Machine-learning estimates, not calculations

Task: estimate the ML-estimated r2SCAN+rVV10 result for C2/m CoGe(110) on Fm-3m NdSe(100).
Answer: work of separation 2.03 J/m²

Q: What does ML-estimated r2SCAN+rVV10 give for a K (111) [Im3̄m]/Pt (110) [Fm3̄m] junction?
A: The work of separation is 2.06 J/m².

Task: estimate the ML-estimated r2SCAN+rVV10 result for a Zr (101̄0) [P6₃/mmc]/HfSiO₄ (110) [I4₁/amd] junction (remark: this method failed a lab check: work of separation).
Answer: work of separation 1.69 J/m²

Q: What does ML-estimated r2SCAN+rVV10 give for a HgI₂ (001) [P4₂/nmc]/P (010) [Cmce] junction?
A: The work of separation is 0.23 J/m².

Task: estimate the ML-estimated r2SCAN+rVV10 result for an YB₂ (101̄1) [P6/mmm]/Fe₄N (111) [Pm3̄m] junction.
Answer: work of separation 3.96 J/m²

Q: What does ML-estimated r2SCAN+rVV10 give for a TaN (100) [Fm3̄m]/Ta₂C (101̄0) [P3̄m1] junction?
A: The work of separation is 4.75 J/m².

Q: What does ML-estimated r2SCAN+rVV10 give for Imm2 Cu2SnTe3(010) on Pm-3n V3Sb(110)?
A: The work of separation is 3.5 J/m².

Task: estimate the ML-estimated r2SCAN+rVV10 result for I4/mmm NbPd3(112) on R-3m Bi4Se3(0001).
Answer: work of separation 1.41 J/m²

Q: What does ML-estimated r2SCAN+rVV10 give for Sr (001) on a Ti-terminated Ti₂AlC (0001) (211 MAX structure) substrate (remark: this method has passed no lab check, and failed one on pairs that react)?
A: The work of separation is 1.69 J/m².

Task: estimate the ML-estimated r2SCAN+rVV10 result for a Be (0001) [P6₃/mmc]/ZnGa₂O₄ (111) [Fd3̄m] junction (remark: this method failed a lab check: work of separation).
Answer: work of separation 2.53 J/m²

Q: What does ML-estimated r2SCAN+rVV10 give for a MgPd (110) [Pm3̄m]/Ru₂Si (001) [Pnma] junction?
A: The work of separation is 2.92 J/m².

Q: What does ML-estimated r2SCAN+rVV10 give for an IrGe (001) [Pnma]/ThNi₂ (101̄0) [P6/mmm] junction?
A: The work of separation is 3.54 J/m².